Formula  Functional  Remark  Work of separation [J/m²]
CuAl(11-2) (C2/m) deposited on CdAs$_2$(110) (I4$_1$22)  ML-r2SCAN+rVV10  this method failed a lab check  1.42